Machine-learning estimates, not calculations

With ML-r²SCAN+rVV10, we obtain for Hf2Te(001) on neodymium(0001) a work of separation of 1.7 J/m².

Calculations on t-HfO2(100) on disilicon dinitride oxide (110) with ML-r²SCAN+rVV10 yield a work of separation of 2.6 J/m².

With ML-r²SCAN+rVV10, we obtain for dihafnium silicide (101) on platinum(111) a work of separation of 5.6 J/m².

With ML-r²SCAN+rVV10, we obtain for Pnma ZrPtGe(001) on R3m GeTe(11-20) (remark: this method failed a lab check: work of separation) a work of separation of 1.6 J/m².